| formula | symmetry | theory | result |
|---|---|---|---|
| Ni4CuAl2Hf6 (11-21) | #189 | ML-BEEF-vdW, on RPBE's structures | energy of adsorption Ead of oxygen at the BEEF-vdW level -2.95 eV |
| Rh3TaGe3 (0001) | #194 | an ML model of the study of adsorption in HSE06 (starting from r2SCAN's structures) | HSE06 ΔE_ads(H) -0.49 eV |